Machine-learning estimates for real and hypothetical materials.

ML-r2SCAN+rVV10 run on SiAsSbSe glass (atomic ratio Si:As:Sb:Se = 21:42:8:29) (remark: a learned potential made the glass) finished: Young's modulus = 23.0 GPa
ML-r2SCAN run on glassy FeGeB (atomic ratio Fe:Ge:B = 69:10:21) (remark: a learned potential made the glass; the modulus is about 15% above a fully relaxed glass's) finished: Young's modulus = 162 GPa
ML-r2SCAN+rVV10 run on amorphous Zn46Cr32Sn22 oxide (remark: a learned potential made the glass) finished: Young's modulus = 83 GPa
ML-r2SCAN+rVV10 run on Si–Al–B–O glass (28.2 at.% Si, 5.2 at.% Al, 1 at.% B and 65.6 at.% O) (remark: a learned potential made the glass) finished: Young's modulus = 70 GPa
ML-r2SCAN+rVV10 run on ZrAsPSe glass (atomic ratio Zr:As:P:Se = 39:20:18:23) (remark: a learned potential made the glass) finished: Young's modulus = 76 GPa
ML-r2SCAN+rVV10 run on MgGeSb glass (atomic ratio Mg:Ge:Sb = 14:22:64) (remark: a learned potential made the glass) finished: Young's modulus = 40.5 GPa
ML-r2SCAN+rVV10 run on Hf–W–O glass (18 at.% Hf, 11.5 at.% W and 70.5 at.% O) (remark: a learned potential made the glass) finished: Young's modulus = 79 GPa
ML-r2SCAN+rVV10 run on amorphous B58Si37Co5 oxynitride with 50% N (remark: a learned potential made the glass) finished: Young's modulus = 99 GPa
ML-r2SCAN+rVV10 run on amorphous Te41Al24Bi21Ge14 oxide (remark: a learned potential made the glass) finished: Young's modulus = 54 GPa
ML-r2SCAN+rVV10 run on amorphous B38Si33Ni29 oxide (remark: a learned potential made the glass) finished: Young's modulus = 51.5 GPa
ML-r2SCAN+rVV10 run on Hf–Al–Ti–O glass (19.5 at.% Hf, 9.4 at.% Al, 5.9 at.% Ti and 65.1 at.% O) (remark: a learned potential made the glass) finished: Young's modulus = 149 GPa
ML-r2SCAN+rVV10 run on Ta–Bi–O glass (26.3 at.% Ta, 3.2 at.% Bi and 70.5 at.% O) (remark: a learned potential made the glass) finished: Young's modulus = 87 GPa